At the ML-r²SCAN level, a neutral nickel-site vacancy in hexagonal DyNi2Al9 [P6/mmm] (Ni-rich) shows a formation energy of 2.04 eV.
According to ML-r²SCAN, a neutral sulfur-site vacancy in tetragonal CsNiPS4 [I4/mcm] (S-rich) has a formation energy of 1.58 eV.
At the ML-r2SCAN+rVV10 level, a neutral Ag vacancy in Ho2AgTe [R-3m] (Ag-rich) shows a formation energy of 1.04 eV.
At the ML-r2SCAN+U level, a neutral copper-site vacancy in tetragonal Rb9Ca9Cu3Sn3O7 [I4/m] (Cu-rich) shows a formation energy of 0.51 eV.
According to ML-r²SCAN, a neutral Sc vacancy in Sc5Al2Sb2 [Cmce] (Sc-rich) has a formation energy of 2.22 eV.
At the ML-r²SCAN level, a neutral oxygen-site vacancy in monoclinic CoGaAl2O6 [P2/c] (O-rich) shows a formation energy of 4.60 eV.
According to ML-r²SCAN, a neutral copper-site vacancy in orthorhombic Y4CuGe8 [Pmm2] (Cu-rich) has a formation energy of 0.76 eV.
At the ML-r²SCAN level, a neutral Pt vacancy in ScPt2B2S [I4/mmm] (Pt-rich) shows a formation energy of 1.30 eV.